Predictions of a model fitted to DFT for possibly hypothetical materials:

When Au2Tl2AlMnSe5 (P-62m) is calculated with ML-r²SCAN+rVV10, the B is 31 GPa.
We ran ML-r²SCAN+rVV10 on AsSe2 (C2/m) (at 300 K) and found that its percent 4-phonon contribution to τ⁻¹ of heat-carrying phonons is 13.0.